# Output of a DFT surrogate for real and hypothetical materials

At the ML-r²SCAN with HSE06 band edges level, a P_Si center in BaBe2Si2O7 in Pmn21, no. 31 (remark: further charges may be stable) shows a trap level Et − Ev (1+/0) of 5.9 eV.
At the ML-DD-RSH-CAM level, an Al_Zn center in Mg3ZnTe4 in P-43m, no. 215 (remark: further charges may be stable) shows a trap level Et − Ev (1+/0) of 3.2 eV.